ML-r2SCAN+U and HSE06 gives Dy6LiNd6O23Ta (space group #11) a static dielectric constant of 19.